## amorphous Se67Sc25Al8 oxide
ML-r2SCAN results
remark: a learned potential made the glass
formation energy: -2.06 eV per atom

## amorphous Y0.51La0.49O1.5
ML-r2SCAN results
remark: a learned potential made the glass
formation energy: -3.38 eV per atom

## amorphous S19Se81
ML-r2SCAN+D3 results
remark: a learned potential made the glass
formation energy: 0.08 eV per atom

## amorphous As36Ga10Se45Si9
ML-r2SCAN+D3 results
remark: a learned potential made the glass
formation energy: -0.19 eV per atom

## amorphous Sr0.66Si0.23Mg0.11O1.23
ML-r2SCAN results
remark: a learned potential made the glass
formation energy: -3.09 eV per atom

## amorphous Sb4Sr46Te50
ML-r2SCAN+D3 results
remark: a learned potential made the glass
formation energy: -1.28 eV per atom

## amorphous As32S40Si28
ML-r2SCAN+D3 results
remark: a learned potential made the glass
formation energy: -0.30 eV per atom

## amorphous AlTeOxNy (Al:Te = 54:46, O:N = 76:24)
ML-r2SCAN results
remark: a learned potential made the glass
formation energy: -1.92 eV per atom

## amorphous As27Ge27Se11Te35
ML-r2SCAN+D3 results
remark: a learned potential made the glass
formation energy: 0.05 eV per atom

## amorphous BTiScOxNy (B:Ti:Sc = 68:17:15, O:N = 91:9)
ML-r2SCAN results
remark: a learned potential made the glass
formation energy: -2.67 eV per atom

## amorphous Si0.69Al0.19Y0.12O1.845
ML-r2SCAN results
remark: a learned potential made the glass
formation energy: -3.05 eV per atom

## amorphous SiAlYOxNy (Si:Al:Y = 50:40:10, O:N = 78:22)
ML-r2SCAN results
remark: a learned potential made the glass
formation energy: -2.62 eV per atom

## amorphous As28Se52S20
ML-r2SCAN+D3 results
remark: a learned potential made the glass
formation energy: 0.01 eV per atom

## amorphous Si74Ta24Al2 oxynitride with 31% N
ML-r2SCAN results
remark: a learned potential made the glass
formation energy: -2.23 eV per atom

## amorphous SiAlYOxNy (Si:Al:Y = 58:27:15, O:N = 89:11)
ML-r2SCAN results
remark: a learned potential made the glass
formation energy: -2.86 eV per atom

## amorphous Sb93Ta7 oxide
ML-r2SCAN results
remark: a learned potential made the glass
formation energy: -1.83 eV per atom

## amorphous S48Si24Te28
ML-r2SCAN+D3 results
remark: a learned potential made the glass
formation energy: -0.37 eV per atom

## amorphous Si81Sc19 oxynitride with 28% N
ML-r2SCAN results
remark: a learned potential made the glass
formation energy: -2.45 eV per atom

## amorphous MgSiOxNy (Mg:Si = 52:48, O:N = 77:23)
ML-r2SCAN results
remark: a learned potential made the glass
formation energy: -2.46 eV per atom

## amorphous LaSiTaOxNy (La:Si:Ta = 46:39:15, O:N = 72:28)
ML-r2SCAN results
remark: a learned potential made the glass
formation energy: -2.76 eV per atom

## amorphous Ga17Ge19Se53Te11
ML-r2SCAN+D3 results
remark: a learned potential made the glass
formation energy: -0.30 eV per atom

## amorphous SiTaOxNy (Si:Ta = 68:32, O:N = 60:40)
ML-r2SCAN results
remark: a learned potential made the glass
formation energy: -2.07 eV per atom

## amorphous Al52Sr30Si18 oxide
ML-r2SCAN results
remark: a learned potential made the glass
formation energy: -3.18 eV per atom

## amorphous Ge32S25Se43
ML-r2SCAN+D3 results
remark: a learned potential made the glass
formation energy: -0.20 eV per atom